InP0.8125As0.1875/Ga0.875Al0.125P, coherently strained to (001)-oriented Al0.5625Ga0.4375P by ML-HSE06 + SOC (remark: this method failed a lab check) → electron barrier from the first layer into the second 0.52 eV
MnFe53 [R32], (01-12) surface by ML-r²SCAN → surface energy 2.40 J/m²
amorphous Sb51Mg49 oxynitride with 11% N by ML-r²SCAN (remark: a learned potential made the glass) → formation energy -2.08 eV/atom
cubic GaSb(100) covered by orthorhombic RuB2(001) by ML-r2SCAN+rVV10 (remark: this method failed a lab check) → work of separation 2.41 J/m²